ML estimates for real and hypothetical materials:

formula; space group; theory; ωp,max [eV]
tetragonal Nb2Mo3 intermetallic; P4/mmm; ML-r²SCAN; 7.73
orthorhombic magnesium iron oxide Mg2FeO; Cmcm; ML-r²SCAN; 3.82
Al2ZrIr9; P4/mmm; ML-r²SCAN; 5.14
RuV2Rh; Pmm2; ML-r²SCAN; 4.31
orthorhombic BaAgPb4 intermetallic; Cmcm; ML-r²SCAN; 4.56
tetragonal ZrGa2Al intermetallic; P4/mmm; ML-r²SCAN; 7.35
orthorhombic hafnium palladium antimonide HfPdSb; Pnma; ML-r²SCAN; 3.06
tetragonal lanthanum gold silicide LaAuSi3; I4mm; ML-r²SCAN; 5.85
monoclinic La2Au2Ga3 intermetallic; C2/m; ML-r²SCAN; 4.05
Ti5Sb2; C2/c; ML-r²SCAN; 1.57
Ba2AgIrO6; R3; ML-r²SCAN; 0.94
hexagonal copper ruthenium rhodium germanide Cu3RuRh2Ge3; P-62m; ML-r²SCAN; 4.22
monoclinic La4Ga2Al5 intermetallic; P2/m; ML-r²SCAN; 3.38
orthorhombic tin indium phosphide Sn3In2P4; Pnnm; ML-r²SCAN+rVV10; 3.92
orthorhombic calcium gallium germanide Ca3GaGe3; Imm2; ML-r²SCAN; 4.25
Hf3CoC4; P-1; ML-r²SCAN; 2.97
Mo11Cr5; Pm; ML-r²SCAN; 4.19
tetragonal SrMnIrMg2 intermetallic; I-4m2; ML-r²SCAN; 3.30
orthorhombic manganese ruthenium silicide MnRu5Si6; Cmmm; ML-r²SCAN; 4.97
monoclinic silver tin selenide Ag5Sn2Se7; C2; ML-r²SCAN+rVV10; 1.80
hexagonal zirconium copper nickel sulfide Zr4CuNi2S; P-6m2; ML-r²SCAN; 3.18
DyZr3Sc9Cr3S18O6; C2/m; ML-r²SCAN; 1.87
orthorhombic CaYPt2 intermetallic; Amm2; ML-r²SCAN; 4.84
monoclinic TiNb6Mo2 intermetallic; C2/m; ML-r²SCAN; 6.30